WMo2Al4 [I4/mmm]
functional: ML-DFT (r2SCAN)
bulk modulus B_0: 186 GPa

orthorhombic InMgAsO4·H2O [Pmn21, #31], (210) surface, from the bulk band edges
functional: ML-DFT (r2SCAN)
VBM depth below vacuum: 6.85 eV